| compound | space group | system | method | remark | result |
|---|---|---|---|---|---|
| Ti<sub>3</sub>PdPb<sub>2</sub>O<sub>4</sub>F<sub>16</sub> | P-1, #2 | - | ML-r²SCAN+rVV10 | - | bulk modulus 37 GPa |
| Nb(110)/single-layer HfSe<sub>2</sub> junction | - | - | ML-r²SCAN+rVV10 | - | unrelaxed work of separation 1.8 J/m² |
| Zr(0001)/ZnAl<sub>2</sub>O<sub>4</sub>(001) (spinel structure) | - | - | ML-r²SCAN+rVV10 | this method failed a lab check | work of separation 2.0 J/m² |
| crystalline ReW/amorphous HfO<sub>2</sub> stack, interfacial oxygen 7 nm⁻² | - | - | ML-r2SCAN | a learned potential made the glass; this method failed a lab check | effective work function 4.8 eV |
| β-AlGa<sub>0.5</sub>In<sub>0.5</sub>O<sub>3</sub>/β-Ga<sub>1.75</sub>In<sub>0.25</sub>O<sub>3</sub> heterojunction grown on β-Ga<sub>2</sub>O<sub>3</sub>(010) | - | - | an ML model of a dielectric-dependent hybrid with spin–orbit coupling | this method failed a lab check | hole barrier from the first layer into the second 0.0 eV |
| NbP(001) on RbHoS<sub>2</sub>(0001) | - | - | ML-r²SCAN+rVV10 with HSE06 band edges | this method failed a lab check; 4f levels left out | electron barrier 3.0 eV |
| Lu<sub>2</sub>O<sub>2</sub>(O<sub>2</sub>) | C2/m, #12 | - | ML-r²SCANh | - | static dielectric constant 11 |
| CaY<sub>4</sub>Pt<sub>5</sub> | P4/mmm, #123 | - | ML-r2SCAN | - | estimated band gap 0.0 eV |
| MnGa2MoO6 | C2/c | - | ML-r²SCAN+U | without LO-TO splitting | highest zone-center phonon frequency 765 cm⁻¹ |
| C<sub>7</sub>H<sub>16</sub>F<sub>3</sub>PO<sub>3</sub>S | P-1, #2 | - | ML-r²SCAN+rVV10 | - | estimated band gap 5.5 eV |
| film of YIn<sub>3</sub> on Ge(001) | - | - | ML-r²SCAN with HSE06 band edges | this method failed a lab check | electron barrier 0.3 eV |
| Cu2Ni2O5 | P2/c | - | ML-r²SCAN+U | - | hole mass 2.9 m_e |
| SnTaS<sub>4</sub> | C2/m, #12 | (10-1) surface plane | ML-PBEsol | - | surface energy 0.2 J/m² |
| Ca<sub>2</sub>CoNi<sub>2</sub> | Immm, #71 | - | ML-r2SCAN | - | plasma frequency 3.5 eV |
| Rh(Hg) alloy at 550 K | - | - | ML-r2SCAN | - | free energy of segregation to grain boundaries -0.7 eV |
| Sr2Pd3PtSi4 | P-4m2 | - | ML-r2SCAN | - | bulk modulus 108 GPa |